ZrAlZn10Cu4 [Fm-3m] | ML-DFT-r2SCAN | ω_p: 3.90 eV
(1 3 0) Br12Cl8Mg5Zn5 surface [Cmcm] | ML-DFT-r2SCAN | IP: 7.18 eV
BaI6Mg2 [P-31m] | ML-DFT-r2SCAN | ΔH_f: -1.47 eV per atom
Cr2FrO8Sc [R-3c] | ML-DFT-r2SCAN | hole mass: 4.2 m_e
(0 1 1) K2Pb2Te3 surface [Pnma] | an ML model of the study of adsorption in HSE06+D4 (starting from r2SCAN's structures) | H adsorption energy (HSE06+D4): 0.92 eV
(11-22) C6F5Sr3 surface [P-6m2] | ML-DFT-r2SCAN | surface energy σ: 0.77 J m-2
Ga8Ni2Pt6SbY4 [P4/mmm] | ML-DFT-r2SCAN | ω_p: 4.19 eV
GeNaSbTe3 [Pmc21] | ML-r2SCAN+rVV10 | ΔH_f: -0.35 eV per atom